Task: estimate the ML-DFT (r2SCAN) result for Al3 Mn6 Mo6 S16 Te2 in C2/c, No. 15.
Answer: distance to the next valence band of its spin 0.010 eV

Q: What does ML-r2SCAN+U give for Cr2 Gd1 La1 O8 in P31m, No. 157?
A: The distance to the next valence band of its spin is 0.066 eV.

Task: estimate the ML-DFT (r2SCAN) result for Cs3ScCr2S6 in C2/m.
Answer: distance to the next valence band of its spin 0.005 eV

Task: estimate the ML-r2SCAN+rVV10 result for C14H12LiP6NiO2 in C2/c, No. 15.
Answer: distance to the next valence band of its spin 0.015 eV

Task: estimate the ML-r2SCAN+U result for Cr3 Na3 O8 Sn1 in R-3m, No. 166.
Answer: distance to the next valence band of its spin 0.010 eV

Q: What does ML-r2SCAN+U+rVV10 give for RbMn2PaBr6 in R-3?
A: The distance to the next valence band of its spin is 0.500 eV.

Q: What does ML-r2SCAN+U give for Na2AlTl2CrF12 in C2/c?
A: The distance to the next valence band of its spin is 0.007 eV.

Q: What does ML-r2SCAN+rVV10 give for Cs2Li2US4 in C2/m?
A: The distance to the next valence band of its spin is 0.273 eV.

Task: estimate the ML-r2SCAN+rVV10 result for C4H4CoFe2O6V2 in C2/c, No. 15.
Answer: distance to the next valence band of its spin 0.007 eV

Q: What does ML-DFT (r2SCAN) give for Mg16 Ni1 O48 Ti15 in R3, No. 146?
A: The distance to the next valence band of its spin is 0.014 eV.

Task: estimate the ML-r2SCAN+U result for Ag2 F4 Fe1 in I4/mmm, No. 139.
Answer: distance to the next valence band of its spin 1.020 eV

Q: What does ML-DFT (r2SCAN) give for Mo1 O6 Pd1 Sn1 in P-31c, No. 163?
A: The distance to the next valence band of its spin is 0.004 eV.

Q: What does ML-r2SCAN+U give for Mn15 O24 Pu1 in P1, No. 1?
A: The distance to the next valence band of its spin is 0.060 eV.

Task: estimate the ML-r2SCAN+U+rVV10 result for As1 Br24 Fe3 Ir4 in C2, No. 5.
Answer: distance to the next valence band of its spin 0.026 eV

Task: estimate the ML-r2SCAN+U result for LiIn2UBr6 in R3.
Answer: distance to the next valence band of its spin 0.003 eV

Task: estimate the ML-r2SCAN+rVV10 result for NiH17C19N7O6 in C2/m, No. 12.
Answer: distance to the next valence band of its spin 0.225 eV

Q: What does ML-r2SCAN+rVV10 give for C2H8Br3MnN in P2_1/c, No. 14?
A: The distance to the next valence band of its spin is 0.003 eV.

Task: estimate the ML-r2SCAN+U result for Ca3Ni2Si4O14 in C2/c.
Answer: distance to the next valence band of its spin 0.003 eV

Q: What does ML-r2SCAN+U give for Na1 O12 Sb4 V1 in C2/c, No. 15?
A: The distance to the next valence band of its spin is 0.003 eV.

Task: estimate the ML-r2SCAN+U result for As6 Fe2 O24 Sn1 Ti3 in P1, No. 1.
Answer: distance to the next valence band of its spin 0.488 eV

Q: What does ML-r2SCAN+rVV10 give for Ce2 Cs2 O3 Te1 in P3m1, No. 156?
A: The distance to the next valence band of its spin is 0.060 eV.

Q: What does ML-r2SCAN+U give for RbPbCeCl6 in P321?
A: The distance to the next valence band of its spin is 0.488 eV.

Task: estimate the ML-r2SCAN+rVV10 result for Ce1 Np3 Se8 Tl4 in R-3m, No. 166.
Answer: distance to the next valence band of its spin 0.059 eV

Task: estimate the ML-DFT (r2SCAN) result for Cr1 N5 Zn6 in P6_3/mcm, No. 193.
Answer: distance to the next valence band of its spin 0.007 eV

Task: estimate the ML-r2SCAN+U+rVV10 result for Tl2CrI3F in Cmmm.
Answer: distance to the next valence band of its spin 0.570 eV

Q: What does ML-DFT (r2SCAN) give for F6 Hg1 Ru1 in P-1, No. 2?
A: The distance to the next valence band of its spin is 0.728 eV.

Task: estimate the ML-r2SCAN+U result for Bi1 Cr2 O6 Y1 in R3, No. 146.
Answer: distance to the next valence band of its spin 0.066 eV

Task: estimate the ML-r2SCAN+rVV10 result for Cr1 Ge1 O3 in P2_1/m, No. 11.
Answer: distance to the next valence band of its spin 0.210 eV

Task: estimate the ML-DFT (r2SCAN) result for Ba2 Ir1 O6 Zn1 in Fm-3m, No. 225.
Answer: distance to the next valence band of its spin 0.147 eV

Task: estimate the ML-r2SCAN+U+rVV10 result for Br6 Ce1 K1 Rb2 in P2_1/c, No. 14.
Answer: distance to the next valence band of its spin 0.000 eV

Task: estimate the ML-DFT (r2SCAN) result for Cu1 S3 Sc1 Sr1 in P2_1/m, No. 11.
Answer: distance to the next valence band of its spin 0.176 eV

Task: estimate the ML-DFT (r2SCAN) result for Gd4 Ni3 O9 in R3, No. 146.
Answer: distance to the next valence band of its spin 0.021 eV